Properties predicted by machine learning for known or invented materials

With ML-r2SCAN+rVV10, we obtain for amorphous Ti42Nb31Ge27 oxide (remark: a learned potential made the glass) a formation energy of -2.7 eV/atom.
With ML-r2SCAN+rVV10, we obtain for a-SiBCN (atomic ratio Si:B:C:N = 62:9:13:16, 2.284 g/cm3) (remark: a learned potential made the glass) a formation energy of 0.0 eV/atom.
Calculations on a-AlLaSiYOx (Al:La:Si:Y = 39:26:20:15) with ML-r2SCAN+rVV10 (remark: a learned potential made the glass) yield a formation energy of -3.4 eV/atom.
With ML-r2SCAN+rVV10, we obtain for a-SiMgAlOx (Si:Mg:Al = 76:14:10) (remark: a learned potential made the glass) a formation energy of -3.0 eV/atom.
Calculations on amorphous Sr70Co30 oxide with ML-r2SCAN+rVV10 (remark: a learned potential made the glass) yield a formation energy of -2.6 eV/atom.
With ML-r2SCAN+rVV10, we obtain for amorphous Sn72In16Zn12 oxide (remark: a learned potential made the glass) a formation energy of -1.7 eV/atom.
Calculations on amorphous Sn84Se9Mg3Co4 oxide with ML-r2SCAN+rVV10 (remark: a learned potential made the glass) yield a formation energy of -1.7 eV/atom.
Calculations on a-ZnInWOx (Zn:In:W = 62:23:15) with ML-r2SCAN+rVV10 (remark: a learned potential made the glass) yield a formation energy of -1.8 eV/atom.
Calculations on Co–Hf–B amorphous alloy (76 at.% Co, 8 at.% Hf and 16 at.% B) with ML-DFT (r2SCAN) (remark: a learned potential made the glass) yield a formation energy of 0.0 eV/atom.
Calculations on amorphous tellurium silicon zirconium oxide (Si/(Te+Si+Zr) = 0.26, Zr/(Te+Si+Zr) = 0.23) with ML-r2SCAN+rVV10 (remark: a learned potential made the glass) yield a formation energy of -2.1 eV/atom.
Calculations on a-Si-Al-B-O-N (cation ratio Si:Al:B = 88:7:5, N/(N+O) = 0.35) with ML-r2SCAN+rVV10 (remark: a learned potential made the glass) yield a formation energy of -2.2 eV/atom.
With ML-r2SCAN+rVV10, we obtain for amorphous hafnium germanium silicon oxide (Ge/(Hf+Ge+Si) = 0.34, Si/(Hf+Ge+Si) = 0.3) (remark: a learned potential made the glass) a formation energy of -2.8 eV/atom.
With ML-r2SCAN+rVV10, we obtain for a-Si0.636N0.364:H (12 at.% H, 2.081 g/cm3) (remark: a learned potential made the glass) a formation energy of -0.4 eV/atom.
Calculations on Mg–Ta amorphous alloy (53 at.% Mg and 47 at.% Ta) with ML-DFT (r2SCAN) (remark: a learned potential made the glass) yield a formation energy of 0.3 eV/atom.
Calculations on a-Ge–Sb–Se–S (24 at.% Ge, 32 at.% Sb, 12 at.% Se and 32 at.% S) with ML-r2SCAN+rVV10 (remark: a learned potential made the glass) yield a formation energy of -0.1 eV/atom.
With ML-r2SCAN+rVV10, we obtain for amorphous K79Ge21 oxide (remark: a learned potential made the glass) a formation energy of -1.9 eV/atom.
With ML-r2SCAN+rVV10, we obtain for a-SnAlBOx (Sn:Al:B = 74:17:9) (remark: a learned potential made the glass) a formation energy of -2.0 eV/atom.
Calculations on a-Ga–Se–S (20 at.% Ga, 48 at.% Se and 32 at.% S) with ML-r2SCAN+rVV10 (remark: a learned potential made the glass) yield a formation energy of -0.2 eV/atom.
Calculations on Co–Hf–B amorphous alloy (62 at.% Co, 12 at.% Hf and 26 at.% B) with ML-DFT (r2SCAN) (remark: a learned potential made the glass) yield a formation energy of -0.1 eV/atom.
With ML-r2SCAN+rVV10, we obtain for a-BiSiOx (Bi:Si = 77:23) (remark: a learned potential made the glass) a formation energy of -1.8 eV/atom.
Calculations on a-In–Ge–Se (16 at.% In, 53 at.% Ge and 31 at.% Se) with ML-r2SCAN+rVV10 (remark: a learned potential made the glass) yield a formation energy of -0.1 eV/atom.
Calculations on a-Nb–B–N (38 at.% Nb, 32 at.% B and 30 at.% N, 2.550 g/cm3) with ML-r2SCAN+rVV10 (remark: a learned potential made the glass) yield a formation energy of -0.7 eV/atom.
With ML-r2SCAN+rVV10, we obtain for amorphous phosphorus niobium tantalum oxide (Nb/(P+Nb+Ta) = 0.32, Ta/(P+Nb+Ta) = 0.32) (remark: a learned potential made the glass) a formation energy of -2.7 eV/atom.
With ML-r2SCAN+rVV10, we obtain for a-ZnSnGaOx (Zn:Sn:Ga = 38:33:29) (remark: a learned potential made the glass) a formation energy of -1.8 eV/atom.